Estimated by a model fitted to DFT

zinc-blende ZnS in #216, migration of the Pd interstitial, charge state 0 by estimated r2SCAN meta-GGA -> migration barrier 0.64 eV
cuprite cuprous oxide in #224, migration of the Co interstitial, charge state 0 by ML-estimated r2SCAN meta-GGA -> migration barrier 0.31 eV
fluorite-type calcium fluoride in #225, migration of the Cl_F–V_F pair, charge state -1 by estimated HSE06 hybrid DFT -> migration barrier 2.76 eV